Estimates for ideal, clean interfaces

| crystal | theory | remark | result |
|---|---|---|---|
| interface between Rh (111) and C49-structured HfSi2 (111) | ML-r2SCAN+rVV10 | this method has passed no lab check, and failed one on pairs that react | ideal work of separation (W_sep) 4.93 J/m² |
| film of α-Th (111) on cubic SnF3 (111) | ML-r2SCAN+rVV10 | this method failed a lab check: work of separation | separation work 2.03 J/m² |
| interface between Sr (001) and TaN (10−10) (tungsten carbide type) | ML-r2SCAN+rVV10 | this method has passed no lab check, and failed one on pairs that react | ideal work of separation (W_sep) 1.89 J/m² |
| film of orthorhombic YGe3 (010) on trigonal SnSe2 (0001) | ML-r2SCAN+rVV10 | this method failed a lab check: work of separation | separation work 2.19 J/m² |
| Ag(001) on Si-ended La2SiO5(010) (X1 oxyorthosilicate structure) | ML-r2SCAN+rVV10 | this method failed a lab check: a work of adhesion's change between two substrates | ideal work of separation (W_sep) 0.65 J/m² |
| film of hexagonal WC (10-10) on L21 Co2FeAl (110) | ML-r2SCAN+rVV10 | - | separation work 4.7 J/m² |
| film of rhombohedral LaCuO3 (10-14) on cubic CdF2 (110) | ML-r2SCAN+rVV10 | this method failed a lab check: work of separation | separation work 1.13 J/m² |
| Fm-3m Th(110) on Pnma NiSi(111) | ML-r2SCAN+rVV10 | - | separation work 3.39 J/m² |